A fitted model's guesses for known or invented materials (not first-principles results).

We ran ML-r2SCAN meta-GGA on CaPtAs2 in P2_1/m and found that its shear modulus is 30.4 GPa.